Values estimated by a neural network (not simulated directly):

Calculations on Pd(001)/SiC(110) (zinc blende type) with ML-r2SCAN+rVV10 with HSE06 band edges yield an E_c − E_F at the interface of 0.9 eV.

Calculations on CoAl(110) on BaSO4(100) (baryte structure) with ML-r2SCAN+rVV10 with HSE06 band edges yield an E_c − E_F at the interface of 3.2 eV.

With ML-r2SCAN+rVV10 with HSE06 band edges, we obtain for Pt3Sn(111)/Li-terminated γ-LiAlO2-structured LiAlO2(101) an E_c − E_F at the interface of 3.3 eV.

Calculations on Co(0001) on MgTiO3(10−14) (ilmenite structure) with ML-r2SCAN+rVV10 with HSE06 band edges yield an E_c − E_F at the interface of 1.2 eV.